At the ML-r2SCAN level, the (10-11) surface of TaCu3 in R-3m shows a mean in-plane tensile surface stress of 1.76 N/m. According to ML-r2SCAN, the (01-12) facet of lanthanum cobalt oxide La6CoO12 in #148 has a mean in-plane tensile surface stress of 0.43 N/m. At the ML-r²SCAN+rVV10 level, Sn2Pb(SeO4)2(12-38) in #166 shows a mean in-plane tensile surface stress of 0.28 N/m. At the ML-r²SCAN+rVV10 level, Sn2SeS(103) in #11 shows a mean in-plane tensile surface stress of 0.16 N/m. At the ML-r²SCAN+U level, the (010) facet of barium vanadium fluoride Ba2VF5 in #62 shows a mean in-plane tensile surface stress of 0.31 N/m. According to ML-r²SCAN+U, CaV12Cu10Ru2PbO46(010) in #45 has a mean in-plane tensile surface stress of 0.92 N/m. According to ML-r2SCAN, the (331) facet of MgFe2 intermetallic in #227 has a mean in-plane tensile surface stress of 0.64 N/m. At the ML-r²SCAN+rVV10 level, the (0001) facet of strontium gold antimonide Sr3Au3Sb2 in #166 shows a mean in-plane tensile surface stress of 0.35 N/m. According to ML-r2SCAN, the (101) surface of V2B in I4/mcm has a mean in-plane tensile surface stress of 2.83 N/m. At the ML-r²SCAN+rVV10 level, the (100) facet of cesium palladium bromide Cs2PdBr6 in #225 shows a mean in-plane tensile surface stress of 0.14 N/m. At the ML-r2SCAN level, Li3MgHP2O8(110) in #46 shows a mean in-plane tensile surface stress of 0.21 N/m. At the ML-r²SCAN+U level, the (20-1) surface of FeRe2O8 in C2/m shows a mean in-plane tensile surface stress of 0.03 N/m. At the ML-r2SCAN level, the (130) facet of lithium lanthanum germanide Li2La2Ge3 in #63 shows a mean in-plane tensile surface stress of 0.66 N/m. At the ML-r2SCAN level, the (001) facet of sodium nickel oxide Na2NiO2 in #12 shows a mean in-plane tensile surface stress of 0.88 N/m. According to ML-r2SCAN, the (0001) surface of Lu6CrO12 in R-3 has a mean in-plane tensile surface stress of 2.02 N/m. At the ML-r2SCAN level, the (121) facet of CaZn2 intermetallic in #74 shows a mean in-plane tensile surface stress of 0.50 N/m. According to ML-r2SCAN, the (112) facet of strontium palladium arsenide SrPd2As2 in #129 has a mean in-plane tensile surface stress of 1.13 N/m. According to ML-r2SCAN, the (001) surface of V5NbSb2 in P-4m2 has a mean in-plane tensile surface stress of 2.06 N/m. At the ML-r2SCAN level, Cu2MgTeS4(110) in #31 shows a mean in-plane tensile surface stress of -0.06 N/m. According to ML-r²SCAN+rVV10, Ca3PBr3(310) in #214 has a mean in-plane tensile surface stress of 0.18 N/m. At the ML-r2SCAN level, the (110) facet of copper silicide Cu5Si2 in #72 shows a mean in-plane tensile surface stress of 1.62 N/m. At the ML-r2SCAN level, the (114) surface of NaLiSnWN4 in I-4 shows a mean in-plane tensile surface stress of 0.23 N/m. At the ML-r2SCAN level, the (110) facet of hafnium iron germanide HfFe4Ge8 in #139 shows a mean in-plane tensile surface stress of 1.40 N/m. At the ML-r²SCAN+rVV10 level, the (10-1) facet of hafnium selenide HfSe3 in #11 shows a mean in-plane tensile surface stress of 0.20 N/m. At the ML-r2SCAN level, the (111) surface of Rb12Cd6Sn3Te2Pb3W in P1 shows a mean in-plane tensile surface stress of 0.17 N/m. At the ML-r2SCAN level, the (10-10) facet of MnAlIn intermetallic in #194 shows a mean in-plane tensile surface stress of 1.58 N/m. According to ML-r2SCAN, Ba3B2Se6(10-1) in #15 has a mean in-plane tensile surface stress of 0.23 N/m. At the ML-r2SCAN level, Sr2Si2NiPdO9(11-2) in #15 shows a mean in-plane tensile surface stress of 0.51 N/m. At the ML-r2SCAN level, Zr8C3O2(001) in #12 shows a mean in-plane tensile surface stress of 0.80 N/m. At the ML-r2SCAN level, the (10-10) surface of BaHf(AlO3)2 in R-3 shows a mean in-plane tensile surface stress of 0.93 N/m. According to ML-r2SCAN, the (010) surface of AlVSn2 in Cmcm has a mean in-plane tensile surface stress of 1.22 N/m. At the ML-r2SCAN level, the (100) facet of Mg3Zr13 intermetallic in #38 shows a mean in-plane tensile surface stress of 1.38 N/m.